Properties predicted by machine learning for possibly hypothetical materials (not first-principles results).

ML-r²SCAN run on ErH2 deposited on GaAs(001) finished: specific interfacial energy = -0.2 J m⁻²
ML-r²SCAN run on SnNi2Sr (P63/mmc), neutral vacancy on the Sn sublattice (V(Sn)), Sn-rich finished: E_f = 3.1 eV